Calculated results with some random noise added

compound, space group, system, functional, remark, result
rock salt magnesium monoxide, -, Sc_Mg-Sc_Mg pair, approximate DFT-HSE06, -, (2+/+) charge transition level below the CBM 1.28 eV
wurtzite gallium mononitride, P6₃mc, Cd_Ga-F_N pair, approximate DFT-HSE06, -, (+/-) charge transition level below the CBM -0.24 eV
HfZrO4, Pc, "N on O's site next to Y on Hf's site, an ordered alloy", approximate DFT-HSE06, N_O–Y_Hf(+1) is lower with its parts further apart, (+/0) charge transition level below the CBM 3.48 eV
alpha-aluminum(III) oxide, -, Ge_Al-Oᵢ pair, approximate DFT-HSE06, -, (-/3-) charge transition level below the CBM 2.13 eV
zinc-blende ZnSe, F-43m, vacancy of Se next to a vacancy of Zn, approximate DFT-HSE06, -, (+/0) charge transition level below the CBM 2.09 eV
4H-carborundum, P6₃mc, C_Si-C_Si pair, approximate DFT-HSE06, -, (2+/+) charge transition level below the CBM 2.25 eV
β-trisilicon tetranitride, -, C_N-C_Si pair, approximate DFT-HSE06, -, (0/-) charge transition level below the CBM 3.48 eV